{"compound": "orthorhombic Ba4Ca12MnNb3Zn2", "space_group": "Imm2", "method": "ML-r2SCAN meta-GGA", "states at Fermi level with spin-orbit coupling [per eV per atom]": 0.73}